In place of calculations or measurements, all entries below give a machine-learned model's estimate of what the named method would yield. Some random noise has been added.

What does estimated HSE06 give for the Eb (neutral defects, positive = bound) of Al on Ge's site next to Na on Si's site in zinc-blende SiGe (F-43m, an ordered alloy)? 1.0 eV.
The estimated HSE06 functional places the complex binding energy (neutral pair from neutral constituents, energy released on pairing) for Sn on Ge's site next to vanadium on Ge's site in diamond-cubic Ge (Fd-3m) at 0.40 eV.
What does estimated HSE06 give for the binding energy (positive if they attract) (between neutral defects) of the La–O complex (La_Ge–O_i) in Ge? 1.4 eV.
For a system consisting of a complex of one vacancy and two Ga and one Te on adjoining lattice sites in Ge, the estimated HSE06 total binding energy (neutral cluster relative to all its separate neutral parts, positive if bound) is 3.4 eV.
The estimated HSE06 data give the binding energy of the added interstitial for a single Cr interstitial bound to a cluster of one Bi substituted next to a vacancy in silicon-I (remark: all defects neutral) as 2.0 eV.
The estimated HSE06 result for the vacancy-dopant cluster binding energy (amount by which the neutral cluster lies below all its isolated neutral parts) of the vacancy-dopant cluster SeBe2V in Si is about 5.66 eV.
System: the complex formed by Br on a lattice site and the C interstitial in Ge; functional: estimated HSE06; binding energy (positive if they attract) (between neutral defects): about 2.09 eV.
The estimated HSE06 data give the binding energy (positive if they attract) (between neutral defects) for a pair made of W at an interstitial site and S at an interstitial site in zinc-blende SiGe (#216, alloy in an ordered configuration) as 0.75 eV.
Estimated binding energy (positive if they attract) (between neutral defects) for interstitial ruthenium paired with niobium replacing germanium in zincblende SiGe (atomically ordered alloy) (estimated HSE06): 1.56 eV.
As for a pair made of a Cr atom occupying a Si lattice site and a Na interstitial defect in zinc-blende SiGe (chemically ordered alloy), the pair binding energy for neutral defects (positive means attraction) with estimated HSE06 comes out at about 1.7 eV.
The estimated HSE06 number for the binding energy Eb (neutral pair from neutral constituents, energy released on pairing) of Hf on Ge's site next to vanadium on Si's site in zinc-blende SiGe (F-43m, an ordered alloy) is 1.8 eV.
For a vacant site bordered by three Ga and one Sn in substitutional positions in α-Ge, the total binding energy (energy released on assembling the neutral cluster from isolated neutral defects) expected from estimated HSE06 is 2.7 eV.
Going by estimated HSE06, the interstitial binding energy (relative to the existing neutral cluster and a distant neutral interstitial, positive if bound) for a dopant-vacancy complex of composition Mg4V in diamond cubic Si (Fd-3m) after capturing the Pt_i defect should be 2.9 eV.
